Approximate values from a learned model for known or invented materials:

With ML-r2SCAN+rVV10 with HSE06 band edges, we obtain for monolayer HfS2 contacted by WSi2(110) (remark: this method failed a lab check) a barrier height ΦBn of 0.30 eV.
Calculations on monolayer GaS contacted by ZrC(100) with ML-r2SCAN+rVV10 with HSE06 band edges (remark: this method failed a lab check) yield a barrier height ΦBn of 0.35 eV.
With ML-r2SCAN+rVV10 with HSE06 band edges, we obtain for monolayer MoSe2 contacted by Ag(111) (remark: this method failed a lab check) a barrier height ΦBn of 0.46 eV.
Calculations on monolayer BiOI contacted by W(110) with ML-r2SCAN+rVV10 with HSE06 band edges (remark: this method failed a lab check) yield a barrier height ΦBn of -0.61 eV.
Calculations on monolayer InSe on Ru(0001) with ML-r2SCAN+rVV10 with HSE06 band edges (remark: this method failed a lab check) yield a barrier height ΦBn of 0.46 eV.
Calculations on monolayer MoSSe (S side down) contacted by Pb(100) with ML-r2SCAN+rVV10 with HSE06 band edges (remark: this method failed a lab check) yield a barrier height ΦBn of 0.27 eV.
Calculations on monolayer Sb2Te3 contacted by Hf(10-10) with ML-r2SCAN+rVV10 with HSE06 band edges (remark: this method failed a lab check) yield a barrier height ΦBn of -0.01 eV.
With ML-r2SCAN+rVV10 with HSE06 band edges, we obtain for monolayer PtSe2 contacted by CuZn(110) (remark: this method failed a lab check) a barrier height ΦBn of 0.89 eV.
With ML-r2SCAN+rVV10 with HSE06 band edges, we obtain for monolayer GaTe contacted by ZrTe2 (remark: this method failed a lab check) a barrier height ΦBn of 1.38 eV.
Calculations on monolayer phosphorene contacted by Pt(110) with ML-r2SCAN+rVV10 with HSE06 band edges (remark: this method failed a lab check) yield a barrier height ΦBn of 0.42 eV.
With ML-r2SCAN+rVV10 with HSE06 band edges, we obtain for monolayer InSe contacted by Mo(110) (remark: this method failed a lab check) a barrier height ΦBn of 1.00 eV.
With ML-r2SCAN+rVV10 with HSE06 band edges, we obtain for monolayer SnSe2 contacted by NiTe2 (remark: this method failed a lab check) a barrier height ΦBn of 0.16 eV.